Estimated by a model fitted to DFT

Q: What does surrogate r2SCAN+rVV10 give for TiN(001)/OsB2(110) (remark: this method has passed no lab check, and failed one on pairs that react)?
A: The interface separation energy is 2.1 J/m^2.

Q: What does surrogate r2SCAN+rVV10 give for Im-3m W(110) on P21/c ZrO2(110) (remark: this method failed a lab check: work of separation)?
A: The work of separation per unit area is 2 J/m^2.

Q: What does surrogate r2SCAN+rVV10 give for Cu(111)/TiC(110) (remark: this method has passed no lab check, and failed one on pairs that react)?
A: The interface separation energy is 3.6 J/m^2.

Task: estimate the surrogate r2SCAN+rVV10 result for a hcp Lu(10-11)/zircon-type GdVO4(100) junction (remark: this method failed a lab check: work of separation).
Answer: work of separation per unit area 2.9 J/m^2

Q: What does surrogate r2SCAN+rVV10 give for a cubic HfRu(100)/CsCl-type YbIn(111) junction?
A: The work of separation per unit area is 3.8 J/m^2.

Q: What does surrogate r2SCAN+rVV10 give for a hexagonal Zn(0001)/cubic Si(111) junction (remark: this method failed a lab check: work of separation)?
A: The work of separation per unit area is 1.8 J/m^2.

Q: What does surrogate r2SCAN+rVV10 give for a cubic Ni3Ge(111)/trigonal Mg4Ta2O9(0001) junction (remark: this method failed a lab check: work of separation)?
A: The work of separation per unit area is 0.9 J/m^2.

Task: estimate the surrogate r2SCAN+rVV10 result for Pbcn W2C(101) on R-3m Pt3Te4(0001).
Answer: work of separation per unit area 2.3 J/m^2